README: all listed values are machine-learned estimates of what the stated method would give and should not be cited as calculations or measurements. Some random noise has been added.

The table lists the ML-HSE06 incremental binding energy (separate cluster and interstitial minus the combined complex, all neutral) for the zinc interstitial added to the vacancy-dopant cluster C3V in diamond-cubic germanium as 4.6 eV.
For a layer of La(001) on a substrate of B-terminated TiB₂(0001) with fluorine at an areal density of 2.1 nm^-2 sandwiched between them (remark: not checked against measurements), the ML-r2SCAN work of separation (relaxed, with the impurity staying on whichever surface gives the lower energy) is 3.30 J m-2.
Evaluating the E$_b$ for neutral defects (isolated defects minus complex) for a nearest-neighbor Cl$_\text{i}$–Cu$_\text{i}$ pair in Si with ML-HSE06 gives -0.3 eV.
This section concerns a complex of a Cd substitutional on Si and a Ta substitutional on Si in zinc-blende Si$_{0.5}$Ge$_{0.5}$ (compositionally ordered alloy), whose pairing energy (isolated defects minus complex) for neutral pair from neutral constituents in ML-HSE06 is about 1.2 eV.
As for WGe₂ on Ge(111) with substitutional phosphorus at the interface (remark: an idealized interface), the energy of segregation (dopant at the optimal interface site minus dopant in the semiconductor) with ML-r2SCAN comes out at -1.3 eV.
The value we adopt for the ML-r2SCAN energy of segregation (dopant at the optimal interface site minus dopant in the semiconductor) of the cobalt interstitial at the interface of SiGe(110) with an overlayer of NiSi (remark: an idealized interface) is about -1.9 eV.
Property: relaxed work of separation (impurity left on the energetically preferred surface); system: Ag(001) on Ta-terminated Ta₂AlC(0001) with an amount of nitrogen equivalent to 0.45 ML where the two meet (remark: this method has passed no lab check, and failed one on pairs that react); ML-r2SCAN+rVV10 value: about 2.0 J m-2.
The ML-r2SCAN+rVV10 result for the interfacial work of separation of the K(110)/B-terminated Ta₂B(001) interface with boron at a coverage of 1.29 ML (remark: this method has passed no lab check, and failed one on pairs that react) is 1.6 J m-2.
The interface segregation energy (lowest-energy interface site minus semiconductor bulk site) for an extra ruthenium atom between lattice sites at the Si(110) face beneath a layer of PdSn₄ (remark: an idealized interface), according to ML-r2SCAN, is about -1.24 eV.
The table lists the ML-r2SCAN relaxed film-substrate work of separation for the Fe(110)/CaO(001) boundary decorated with chromium at 0.50 monolayer coverage (remark: not checked against measurements) as about 2.4 J m-2.
We consider one scandium atom in an interstitial position at the interface of Si(110) with an overlayer of TiAl₂ (remark: an idealized interface), for which the ML-r2SCAN minimum segregation energy (interface minus semiconductor interior, at the most favourable site) is -2.32 eV.
For the a-Al₂Ti₂O₇/Si(100) interface with an extra tantalum atom between lattice sites (remark: an idealized interface; a learned potential made the glass), the bulk-to-interface segregation energy expected from ML-r2SCAN is -0.18 eV.
In the ML-HSE06 description of an interstitial H atom adjacent to substitutional Pd on the Mg site (H_i–Pd_Mg) in B1 magnesium oxide, the binding energy (positive if they attract) (between neutral defects) is 3.3 eV.
With the ML-HSE06 functional, the capture energy (drop in energy on adding one neutral interstitial to the neutral cluster) for the copper interstitial attached to a vacancy decorated with four Mg on adjacent substitutional sites in Si works out to about 2.34 eV.
With ML-r2SCAN, the segregation energy per dopant atom for an interstitial boron atom at the interface between a-Dy₀.₆Hf₀.₄O₁.₇ and SiGe₃(001) (remark: an idealized interface; a learned potential made the glass) is -4.2 eV.
ML-r2SCAN dopant segregation energy (best interface site relative to the semiconductor interior, negative if the interface is preferred) for the a-PrYO₃/Ge(100) heterointerface hosting an extra fluorine atom between lattice sites (remark: an idealized interface; a learned potential made the glass): -2.8 eV.
